Within ML-DFT-HSE06, silver on the selenium site (Ag(Se)) in AgScSe2 (space group Fd-3m) (remark: further charges may be stable) is found to have a transition level ε(0/−1) measured from the VBM of 1.28 eV.
Indium-site magnesium (Mg(In)) in PtIn6Ge2O9 (space group Fm-3m) was studied in ML-r2SCAN with HSE06 band edges (remark: further charges may be stable), where its transition level ε(0/−1) measured from the VBM equals 0.68 eV.
A calcium monovacancy (V(Ca)) in Ca3GeO (space group Pm-3m) was studied in ML-DFT-HSE06 (remark: further charges may be stable), where its transition level ε(0/−1) measured from the VBM equals 0.00 eV.
Within ML-r2SCAN with HSE06 band edges, Sb on Ge's site in Cu2ZnGeSe2S2 (space group Pmn21) (remark: further charges may be stable) is found to have a transition level ε(0/−1) measured from the VBM of 1.03 eV.